Estimated by a model fitted to DFT

ML-predicted HSE06 predicts that substitutional arsenic on the silicon sublattice paired with a lithium atom at an interstitial site in silicon has a pair binding energy for a Fermi level at the valence band's top of -0.47 eV. ML-predicted HSE06 gives a nickel atom occupying an aluminum site next to tellurium at an oxygen site in α-Al2O3 (R-3c) a complex binding energy, Ni_Al(+1) + Te_O(+3) → Ni_Al–Te_O(+4) of 1.64 eV.